Calculated results with some random noise added

| Compound | Space group | Case | Functional | Remark | Result |
|---|---|---|---|---|---|
| alpha-Al₂O₃ | - | Ge–Zr complex (Ge_Al–Zr_Al) | approximate HSE06 | - | transition level below conduction band (-1/-2) 1.58 eV |
| wurtzite GaN | P63mc | Li on Ga's site next to interstitial H | approximate HSE06 | - | binding energy (positive if they attract) (Li_Ga(-1) + H_i(+1) → Li_Ga–H_i(0)) 1.87 eV |
| α-quartz SiO₂ | - | Mg–Cu complex (Mg_Si–Cuᵢ) | approximate HSE06 | the host may rearrange around Mg_Si–Cu_i(-3); Mg_Si–Cu_i(-3) may not be converged; Mg_Si–Cu_i can rearrange into a lower defect; the host may rearrange around Cu_i(-1) | binding energy (positive if they attract) (Fermi level at the conduction band's bottom) 0.02 eV |
| diamond cubic Si | - | Pt–Na complex (Pt_Si–Naᵢ) | approximate HSE06 | - | transition level above valence band (+2/+1) 0.15 eV |
| α-quartz GeO₂ | - | F–vacancy complex (F_O–v_O) | approximate HSE06 | - | transition level above valence band (+1/-1) 4.38 eV |
| hexagonal La₂O₃ | P3̄m1, No. 164 | Sr-for-La substitution (Sr_La) | approximate HSE06 | the host may rearrange around Sr_La(+1) | transition level above valence band (+1/0) 1.17 eV |
| MgO | Fm-3m | vacancy of O next to a vacancy of O | approximate HSE06 | - | binding energy (positive if they attract) (v_O(0) + v_O(+1) → v_O–v_O(+1)) 0.83 eV |
| YF3 | Pnma | Sb migration by the interstitial mechanism, orthorhombic, charge -1 | approximate HSE06 | The r2SCAN search in 64 sites also met a path whose top is at only about 0.5 eV; The lowest form's or the saddle's largest moves, in the smaller cell and then in HSE06, add up to over 0.8 Å, so HSE06's value is less sure | migration barrier (within the (0 1 0) plane) 0.49 eV |
| zincblende GaAs | F4̄3m, No. 216 | Cu–Zn complex (Cu_Ga–Zn_Ga) | approximate HSE06 | - | binding energy (positive if they attract) (Cu_Ga(-1) + Zn_Ga(-1) → Cu_Ga–Zn_Ga(-2)) -0.68 eV |
| monoclinic HfO₂ | P2₁/c, No. 14 | Lu–Si complex (Lu_Hf–Si_Hf) | approximate HSE06 | some electrons of Lu_Hf–Si_Hf(-3) may be the host's own; some electrons of Si_Hf(-2) may be the host's own | binding energy (positive if they attract) (Fermi level at the conduction band's bottom) -0.4 eV |
| zircon-type ZrSiO₄ | - | F–H complex (F_O–Hᵢ) | approximate HSE06 | - | binding energy (positive if they attract) (F_O(+1) + H_i(-1) → F_O–H_i(0)) 1.66 eV |
| monoclinic ZrO2 | P21/c | Ca on Zr's site next to Ca on Zr's site | approximate HSE06 | the host may rearrange around Ca_Zr–Ca_Zr(+1); a lower state of Ca_Zr–Ca_Zr(+1) may be missing; the host may rearrange around Ca_Zr–Ca_Zr(0) | transition level below conduction band (+1/0) 4.4 eV |